Estimates for ideal, clean interfaces

[ML-predicted r2SCAN+rVV10] LaRu2(100) grown on TiN(100): work of separation = 2.26 J/m²
[ML-predicted r2SCAN+rVV10] RbCl(100) grown on BaGeO3(001): work of separation = 0.55 J/m²
[ML-predicted r2SCAN+rVV10] TiSe2(0001) grown on MgV2O6(001) (remark: this method failed a lab check: work of separation): work of separation = 0.25 J/m²
[ML-predicted r2SCAN+rVV10] P6/mmm LaCu2(10-11) on R-3m KNdS2(0001) (remark: this method failed a lab check: work of separation): work of separation = 0.41 J/m²
[ML-predicted r2SCAN+rVV10] P-43m Cu3TaS4(100) on Pa-3 FeS2(100): work of separation = 0.98 J/m²
[ML-predicted r2SCAN+rVV10] Mo(111) grown on tetragonal YSi2(101): work of separation = 4.3 J/m²
[ML-predicted r2SCAN+rVV10] AgMg(110)/Sr2TiO4(001) (remark: this method failed a lab check: a work of adhesion's change between two substrates): work of separation = 0.95 J/m²
[ML-predicted r2SCAN+rVV10] Sc2Si2O7(110) grown on HfSiO4(101): work of separation = 1.22 J/m²
[ML-predicted r2SCAN+rVV10] Pb(001)/RuO2(110) (remark: this method has passed no lab check, and failed one on pairs that react): work of separation = 1.41 J/m²
[ML-predicted r2SCAN+rVV10] P-6m2 LiPd(10-10) on I4/mcm W2B(001): work of separation = 4.14 J/m²
[ML-predicted r2SCAN+rVV10] InOF(011) grown on ErAuSn(110): work of separation = 2.06 J/m²
[ML-predicted r2SCAN+rVV10] Mg(0001) grown on InP(110) (remark: this method failed a lab check: work of separation): work of separation = 1.07 J/m²